Estimated by a model fitted to DFT

## tetragonal MnF2(100) grown on trirutile MgSb2O6(101)
ML-estimated r2SCAN+rVV10 results
separation work: 1.5 J m⁻²

## P4/mmm Ba2Nb5O9(001) on I-42d AgAlS2(101)
ML-estimated r2SCAN+rVV10 results
remark: this method failed a lab check: work of separation
separation work: 1.1 J m⁻²

## orthorhombic IrGe(101) grown on tetragonal WB(001)
ML-estimated r2SCAN+rVV10 results
separation work: 3.6 J m⁻²

## CrSi2-type TaGe2(0001) grown on hexagonal NbAu2(11-20)
ML-estimated r2SCAN+rVV10 results
separation work: 3.5 J m⁻²

## orthorhombic perovskite YScO3(001) grown on rhombohedral KLuS2(10-14)
ML-estimated r2SCAN+rVV10 results
separation work: 1 J m⁻²

## tetragonal Nb5Se4(110) grown on hexagonal Mn5Ge3(10-10)
ML-estimated r2SCAN+rVV10 results
separation work: 1.5 J m⁻²

## P6/mmm VB2(10-11) on Pnma TlAgTe(100)
ML-estimated r2SCAN+rVV10 results
remark: this method failed a lab check: work of separation
separation work: 0.8 J m⁻²

## R-3m PdCoO2(01-15) on P4/nmm InBi(001)
ML-estimated r2SCAN+rVV10 results
separation work: 1.7 J m⁻²

## Fe(110) on top of MoSi2(110) (molybdenum disilicide type)
ML-estimated r2SCAN+rVV10 results
remark: this method has passed no lab check, and failed one on pairs that react
ideal work of separation (W_sep): 4.4 J m⁻²

## face-centered cubic Al(100) grown on monoclinic ZnAs2(100)
ML-estimated r2SCAN+rVV10 results
remark: this method failed a lab check: work of separation
separation work: 0.9 J m⁻²

## trirutile MgSb2O6(100) grown on orthorhombic Si2N2O(010)
ML-estimated r2SCAN+rVV10 results
separation work: 3.2 J m⁻²

## 3C-Ag(110) grown on cubic BaNbO3(110)
ML-estimated r2SCAN+rVV10 results
separation work: 1.2 J m⁻²